Estimates from a network trained on simulations for possibly hypothetical materials (not first-principles results).

amorphous Si74Zr14Ta12 oxide
functional: ML-r2SCAN
remark: a learned potential made the glass
static dielectric constant: 5.92

non-crystalline silicon aluminum zirconium oxide (Al/(Si+Al+Zr) = 0.44, Zr/(Si+Al+Zr) = 0.12)
functional: ML-r2SCAN
remark: a learned potential made the glass
static dielectric constant: 6.97

non-crystalline silicon calcium oxide (Ca/(Si+Ca) = 0.38)
functional: ML-r2SCAN
remark: a learned potential made the glass
static dielectric constant: 7.41

non-crystalline Si-N-O (10 at.% N and 6 at.% O, balance Si, ρ = 2.374 g/cm³)
functional: ML-r2SCAN
remark: a learned potential made the glass
static dielectric constant: 15.8

amorphous Si52Sb20Zr15Ga13 oxide
functional: ML-r2SCAN
remark: a learned potential made the glass
static dielectric constant: 7.6

amorphous Si53Co34Mg13 oxide
functional: ML-r2SCAN
remark: a learned potential made the glass
static dielectric constant: 6.73

amorphous Ga65Si18Hf13In4 oxide
functional: ML-r2SCAN
remark: a learned potential made the glass
static dielectric constant: 10.7

non-crystalline Sb-Se-S-Te (20 at.% Se, 15 at.% S and 14 at.% Te, balance Sb)
functional: ML-r2SCAN
remark: a learned potential made the glass
static dielectric constant: 35.6